Surrogate-model predictions

ML-predicted HSE06 gives the F_Si-Te_C pair in 4H-SiC (P63mc) (remark: shallow levels aren't counted) a 0/-1 level, VBM-referenced of 2.17 eV.
ML-estimated HSE06 predicts that As on O's site next to Y on Hf's site in m-HfO2 (remark: shallow levels aren't counted) has a +4/+2 ionization level above the VBM of 1.94 eV.